A fitted model's guesses for materials that may not exist.

orthorhombic BaI2(001) covered by cubic RbCl(100)
functional: ML-r²SCAN+rVV10 with HSE06 band edges
valence band offset Ev(RbCl) − Ev(BaI2): -2.00 eV

triclinic LiMoO3 in P-1
functional: ML-r²SCAN+rVV10
conduction-band effective mass: 5.4 m_e